Estimated by a model fitted to DFT

Calculations on Ni(111) deposited on B-terminated aluminium diboride-type HfB<sub>2</sub>(0001) with ML-r2SCAN+rVV10 (remark: this method has passed no lab check, and failed one on pairs that react) yield a work of separation of 5.24 J/m².
Calculations on NbC(100)/Ca<sub>3</sub>SiO(001) with ML-r2SCAN+rVV10 (remark: this method failed a lab check: work of separation) yield a work of separation of 1.09 J/m².
Calculations on Na(110) deposited on B-type pentoxide-type Ta<sub>2</sub>O<sub>5</sub>(110) with ML-r2SCAN+rVV10 (remark: this method failed a lab check: a work of adhesion's change between two substrates) yield a work of separation of 1.26 J/m².
With ML-r2SCAN+rVV10, we obtain for TeO<sub>3</sub>(01-12)/triclinic HfZrO<sub>4</sub>(001) [baddeleyite (001)] a work of separation of 3.16 J/m².
Calculations on Pbam Ru5Si3(110) on P6/mmm LaZn5(10-10) with ML-r2SCAN+rVV10 yield a work of separation of 3.61 J/m².
Calculations on cubic TaN(100)/ZrB<sub>2</sub>(0001) with ML-r2SCAN+rVV10 yield a work of separation of 4.48 J/m².
Calculations on Nb<sub>3</sub>Pt(110)/hexagonal CdSe(11-20) with ML-r2SCAN+rVV10 (remark: this method failed a lab check: work of separation) yield a work of separation of 2.22 J/m².
Calculations on Pm-3m TmIn3(100) on F-43m SiC(100) with ML-r2SCAN+rVV10 (remark: this method failed a lab check: work of separation) yield a work of separation of 3.73 J/m².